Machine-learning estimates, not calculations

| compound | theory | remark | W$_{sep}$ [J/m^2] |
|---|---|---|---|
| Fe$_{2}$O$_{3}$(0001) [R$\bar{3}$c] with a LiPb(10$\bar{1}$1) [R$\bar{3}$m] overlayer | ML-r2SCAN+rVV10 | this method failed a lab check: work of separation | 2.51 |